Short answer: ML-estimated volume modulus of Mo$_{3}$Bi$_{4}$MgS$_{13}$ is 49.5 GPa.

Thanks — so ReYbCa$_{2}$O$_{6}$ has an ML-estimated bulk modulus of 129 GPa, right?

> what's the room-temperature ML-estimated bulk modulus of MgBi$_{2}$S$_{4}$?
45.9 gigapascals

If I recall correctly, Ta2Ni4S9 has an ML-estimated bulk modulus K of 33.2 GPa.

The ML-estimated bulk modulus associated with NaRb$_{3}$Ir$_{2}$O$_{6}$ is 53 GPa.

Properties of BiS
ML-estimated bulk modulus: 38.3 GPa

For the model, WAu$_{12}$ gets an ML-estimated bulk modulus B of 146 GPa.

LiSc0.99Cr0.01SiO4 (RT): ML-estimated bulk modulus = 140 gigapascals